Estimates for ideal, clean interfaces

We ran estimated r2SCAN+rVV10 on the Au(001)/V₂C(110) interface (remark: this method has passed no lab check, and failed one on pairs that react) and found that its work of separation is 3.45 J/m². When a film of TmAu(100) (Pm3̄m) on NiAl(110) (Pm3̄m) is calculated with estimated r2SCAN+rVV10, the work of separation is 2.94 J/m². When the Al(111)/Ti-terminated Ti₂GaC(0001) interface is calculated with estimated r2SCAN+rVV10 (remark: this method has passed no lab check, and failed one on pairs that react), the work of separation is 3.74 J/m². When a film of PbI₂(0001) (P6₃mc) on Ag₂BaS₂(0001) (P3̄m1) is calculated with estimated r2SCAN+rVV10, the work of separation is 0.37 J/m². We ran estimated r2SCAN+rVV10 on Fm-3m ZrB12(111) on Fd-3m ZrMo2(111) and found that its work of separation is 7.46 J/m². We ran estimated r2SCAN+rVV10 on a film of TaN(100) (Fm3̄m) on FeAl₃Si₂(001) (Pbcn) and found that its work of separation is 2.71 J/m². When a film of YCo₅(0001) (P6/mmm) on MgPSe₃(0001) (R3̄) is calculated with estimated r2SCAN+rVV10 (remark: this method failed a lab check: work of separation), the work of separation is 1.79 J/m². We ran estimated r2SCAN+rVV10 on a film of ZnAs(100) (Pbca) on Cu₂ZnGeS₄(001) (I4̄2m) and found that its work of separation is 0.65 J/m². We ran estimated r2SCAN+rVV10 on a film of W(110) (Pm3̄n) on TaS₃(101̄) (P2₁/m) and found that its work of separation is 2.83 J/m². We ran estimated r2SCAN+rVV10 on P4/mmm MnPt(001) on I4/mmm ZrAl3(101) and found that its work of separation is 3.45 J/m². When a film of Th₃N₄(0001) (R3̄m) on RbTmO₂(0001) (R3̄m) is calculated with estimated r2SCAN+rVV10, the work of separation is 0.27 J/m². We ran estimated r2SCAN+rVV10 on a film of ThGe(100) (Fm3̄m) on Au(110) (Fm3̄m) and found that its work of separation is 2.66 J/m².